Estimated by a model fitted to DFT

orthorhombic Co2Si(100)/trigonal CaMg2Sb2(10-11) by estimated r2SCAN+rVV10 (remark: this method failed a lab check: work of separation) => separation work 2.1 J/m^2
orthorhombic TiSi(210)/tetragonal NbP(001) by estimated r2SCAN+rVV10 => separation work 3.7 J/m^2
P-62m Pd2Ge(11-21) on P63/mmc BaNiO3(10-10) by estimated r2SCAN+rVV10 (remark: this method failed a lab check: work of separation) => separation work 1.2 J/m^2
I4/mmm HfH2(112) on Pm-3m SrTiO3(110) by estimated r2SCAN+rVV10 (remark: this method failed a lab check: work of separation) => separation work 2 J/m^2
cubic ZrB12(100)/ferroelectric orthorhombic ZrO2(100) by estimated r2SCAN+rVV10 (remark: this method failed a lab check: work of separation) => separation work 2.4 J/m^2
tetragonal ScPO4(110)/rhombohedral Fe2O3(01-12) by estimated r2SCAN+rVV10 => separation work 0.4 J/m^2
Fm-3m NdSb(100) on P-3m1 BaMg2As2(10-11) by estimated r2SCAN+rVV10 (remark: this method failed a lab check: work of separation) => separation work 0.8 J/m^2
orthorhombic ZrGe2(010)/rhombohedral MoB2(10-14) by estimated r2SCAN+rVV10 => separation work 2.9 J/m^2
tetragonal HfH2(112)/hexagonal WS2(0001) by estimated r2SCAN+rVV10 (remark: this method failed a lab check: work of separation) => separation work 1 J/m^2
antiperovskite Ti3AlC(100)/hexagonal NbSi2(0001) by estimated r2SCAN+rVV10 => separation work 4.1 J/m^2
cubic TiIr3(100)/tetragonal FePt(001) by estimated r2SCAN+rVV10 => separation work 6.8 J/m^2
face-centered cubic Ag(100)/rhombohedral RbDyS2(0001) by estimated r2SCAN+rVV10 (remark: this method failed a lab check: work of separation) => separation work 0.3 J/m^2
F-43m AlAs(111)A on R-3m TlBiTe2(0001) by estimated r2SCAN+rVV10 => separation work 0.4 J/m^2
α-Ti2Se(100)/half-Heusler LiAlGe(110) by estimated r2SCAN+rVV10 (remark: this method failed a lab check: work of separation) => separation work 1.8 J/m^2
orthorhombic NiSi(111)/trigonal SrMg2N2(0001) by estimated r2SCAN+rVV10 (remark: this method failed a lab check: work of separation) => separation work 2.1 J/m^2
rhombohedral HgIn(01-12)/trigonal GaPO4(10-10) by estimated r2SCAN+rVV10 (remark: this method failed a lab check: work of separation) => separation work 0.7 J/m^2
orthorhombic CoGe2(111)/cubic ScSb(100) by estimated r2SCAN+rVV10 => separation work 1.2 J/m^2
monoclinic Ta2Te3(20-1)/tetragonal ZnGeP2(100) by estimated r2SCAN+rVV10 (remark: this method failed a lab check: work of separation) => separation work 0.3 J/m^2
I4/mcm Mo2B(211) on Immm V3B4(001) by estimated r2SCAN+rVV10 => separation work 5.2 J/m^2
Ti(0001)–NiGe(210) (MnP type) interface by estimated r2SCAN+rVV10 (remark: this method has passed no lab check, and failed one on pairs that react) => ideal work of separation (W_sep) 3.8 J/m^2
orthorhombic TcP3(100)/TiSi2-type RuAl2(101) by estimated r2SCAN+rVV10 => separation work 2.7 J/m^2
orthorhombic SrGa2Te4(010)/orthorhombic Sr2PdO3(001) by estimated r2SCAN+rVV10 => separation work 0.5 J/m^2
L21 Co2MnSn(111)/α-ZnAl2S4(110) by estimated r2SCAN+rVV10 (remark: this method failed a lab check: work of separation) => separation work 1.9 J/m^2
L12 VRh3(110)/cubic ScSb(100) by estimated r2SCAN+rVV10 => separation work 2.9 J/m^2